Machine-learning estimates, not calculations

## Fm-3m GeTe(110) covered by P-62m SrAs(10-10)
ML-estimated r2SCAN+rVV10 results
work of separation W_sep: 0.96 J/m^2

## P6_3/mmc CaIn2P2(0001) covered by Fm-3m Cu(100)
ML-estimated r2SCAN+rVV10 results
remark: this method failed a lab check: work of separation
work of separation W_sep: 2.27 J/m^2

## Fm-3m Co(111) covered by I4/mcm Ir3Si(101)
ML-estimated r2SCAN+rVV10 results
work of separation W_sep: 4.38 J/m^2

## Cmcm NiB(111) on P-6m2 InSe(0001)
ML-estimated r2SCAN+rVV10 results
remark: this method failed a lab check: work of separation
work of separation W_sep: 0.34 J/m^2

## P6_3/mmc NiSb(10-10) covered by P-6m2 TaN(10-10)
ML-estimated r2SCAN+rVV10 results
work of separation W_sep: 0.71 J/m^2

## I4/mcm W2B(101) covered by Cmcm NiB(010)
ML-estimated r2SCAN+rVV10 results
work of separation W_sep: 4.26 J/m^2

## Fm-3m Au(110) covered by Fm-3m NiSi2(110)
ML-estimated r2SCAN+rVV10 results
work of separation W_sep: 2.46 J/m^2

## Fm-3m Pt(100) covered by Cmcm SrSn(111)
ML-estimated r2SCAN+rVV10 results
work of separation W_sep: 3.27 J/m^2